{"formula": "amorphous (Si0.84Hf0.16)O2", "xc": "ML-r2SCAN+rVV10", "remark": "a learned potential made the glass", "formation energy E_f [eV atom⁻¹]": -3.06}
{"formula": "amorphous iron-hafnium-cobalt-boron (74 at.% Fe, 13 at.% Hf, 6 at.% Co and 7 at.% B)", "xc": "ML-r²SCAN", "remark": "a learned potential made the glass", "formation energy E_f [eV atom⁻¹]": 0.04}
{"formula": "a-C-N-Si (26 at.% N and 19 at.% Si, balance C, density 2.755 g/cm³)", "xc": "ML-r2SCAN+rVV10", "remark": "a learned potential made the glass", "formation energy E_f [eV atom⁻¹]": -0.05}
{"formula": "amorphous Te11Se89", "xc": "ML-r2SCAN+rVV10", "remark": "a learned potential made the glass", "formation energy E_f [eV atom⁻¹]": 0.10}
{"formula": "amorphous calcium-germanium-antimony-tellurium (18 at.% Ca, 31 at.% Ge, 19 at.% Sb and 32 at.% Te)", "xc": "ML-r2SCAN+rVV10", "remark": "a learned potential made the glass", "formation energy E_f [eV atom⁻¹]": -0.30}
{"formula": "amorphous silver-tellurium (28 at.% Ag and 72 at.% Te)", "xc": "ML-r2SCAN+rVV10", "remark": "a learned potential made the glass", "formation energy E_f [eV atom⁻¹]": 0.05}
{"formula": "amorphous iron-copper-boron (76 at.% Fe, 3 at.% Cu and 21 at.% B)", "xc": "ML-r²SCAN", "remark": "a learned potential made the glass", "formation energy E_f [eV atom⁻¹]": 0.03}
{"formula": "amorphous Hf53Te27Fe20 oxide", "xc": "ML-r2SCAN+rVV10", "remark": "a learned potential made the glass", "formation energy E_f [eV atom⁻¹]": -2.73}
{"formula": "amorphous In-Mg-Ca-O (cation ratio In:Mg:Ca = 53:23:24)", "xc": "ML-r2SCAN+rVV10", "remark": "a learned potential made the glass", "formation energy E_f [eV atom⁻¹]": -2.27}
{"formula": "amorphous Hf-Nb-Si-O (cation ratio Hf:Nb:Si = 69:18:13)", "xc": "ML-r2SCAN+rVV10", "remark": "a learned potential made the glass", "formation energy E_f [eV atom⁻¹]": -3.45}
{"formula": "amorphous La-Ti-Al-O (cation ratio La:Ti:Al = 59:33:8)", "xc": "ML-r2SCAN+rVV10", "remark": "a learned potential made the glass", "formation energy E_f [eV atom⁻¹]": -3.62}
{"formula": "amorphous (Zr0.48Hf0.35Si0.17)O2", "xc": "ML-r2SCAN+rVV10", "remark": "a learned potential made the glass", "formation energy E_f [eV atom⁻¹]": -3.55}
{"formula": "amorphous Zn-Si-Sn-O (cation ratio Zn:Si:Sn = 51:28:21)", "xc": "ML-r2SCAN+rVV10", "remark": "a learned potential made the glass", "formation energy E_f [eV atom⁻¹]": -2.07}
{"formula": "amorphous Te72Al24Si4 oxide", "xc": "ML-r2SCAN+rVV10", "remark": "a learned potential made the glass", "formation energy E_f [eV atom⁻¹]": -1.59}
{"formula": "amorphous In40Zn38Ni16Sn6 oxide", "xc": "ML-r2SCAN+rVV10", "remark": "a learned potential made the glass", "formation energy E_f [eV atom⁻¹]": -1.67}
{"formula": "amorphous Hf32.8Lu4.3Al2.4O30.3N30.3", "xc": "ML-r2SCAN+rVV10", "remark": "a learned potential made the glass", "formation energy E_f [eV atom⁻¹]": -2.68}